Learned estimates of DFT results for possibly hypothetical materials (not first-principles results).

ML-r²SCAN+rVV10 run on CuGaS2(101) [I-42d]/Ba2BiSbO6(01-12) [R-3] interface (remark: this method failed a lab check) finished: work of separation = 0.85 J/m2
ML-r²SCAN+rVV10 run on SrY2O4(001) [Pnma]/AlP(110) [F-43m] interface (remark: this method failed a lab check) finished: work of separation = 1.33 J/m2
ML-r²SCAN+rVV10 run on TlErS2(0001) [R-3m]/Li2O(111) [Fm-3m] interface (remark: this method failed a lab check) finished: work of separation = 0.21 J/m2
ML-r²SCAN+rVV10 run on NaBr(100) [Fm-3m]/RuTe2(110) [Pa-3] interface, fit 2 (remark: this method failed a lab check) finished: work of separation = 0.28 J/m2
ML-r²SCAN+rVV10 run on Ni3Si(100) [Pm-3m]/SrSn(001) [Cmcm] interface (remark: this method failed a lab check) finished: work of separation = 2.58 J/m2
ML-r²SCAN+rVV10 run on YN(100) [Fm-3m]/Cu(111) [Fm-3m] interface, fit 2 (remark: this method failed a lab check) finished: work of separation = 1.69 J/m2
ML-r²SCAN+rVV10 run on WN(10-10) [P-6m2]/Bi2GeO5(110) [Cmc21] interface, fit 2 (remark: this method failed a lab check) finished: work of separation = 0.78 J/m2
ML-r²SCAN+rVV10 run on NiSb(10-10) [P63/mmc]/TbNiSb(110) [F-43m] interface (remark: this method failed a lab check) finished: work of separation = 1.67 J/m2
ML-r²SCAN+rVV10 run on ZnRh2O4(100) [Fd-3m]/Ba3V2O8(01-12) [R-3m] interface (remark: this method failed a lab check) finished: work of separation = 1.68 J/m2
ML-r²SCAN+rVV10 run on AlGaAs2(001) [P-4m2] [zincblende (100)]/AlInP2(001) [P-4m2] [zincblende (100)] interface (remark: this method failed a lab check) finished: work of separation = 1.77 J/m2
ML-r²SCAN+rVV10 run on NbGa3(001) [I4/mmm]/ScAs(100) [Fm-3m] interface (remark: this method failed a lab check) finished: work of separation = 1.74 J/m2
ML-r²SCAN+rVV10 run on I-4 Cu2ZnGeTe4(100) on Fd-3m Si(100) (remark: this method failed a lab check) finished: work of separation = 1.51 J/m2
ML-r²SCAN+rVV10 run on P6/mmm VB2(10-11) on R-3m CuAlO2(11-20), fit 2 (remark: this method failed a lab check) finished: work of separation = 1.30 J/m2
ML-r²SCAN+rVV10 run on YScO3(110) [Pnma]/RbTmS2(0001) [R-3m] interface (remark: this method failed a lab check) finished: work of separation = 0.43 J/m2
ML-r²SCAN+rVV10 run on PtCoO2(0001) [R-3m]/InP(110) [F-43m] interface (remark: this method failed a lab check) finished: work of separation = 3.74 J/m2
ML-r²SCAN+rVV10 run on Ba2ZrS4(001) [I4/mmm]/InSe(0001) [R3m] interface (remark: this method failed a lab check) finished: work of separation = 0.28 J/m2